| Formula | Functional | Remark | Mass density [g cm⁻³] |
|---|---|---|---|
| a-TaSiON (23.2 at.% Ta, 10.9 at.% Si, 38.2 at.% O and 27.7 at.% N) | ML-r2SCAN+rVV10 | a learned potential made the glass | 7.13 |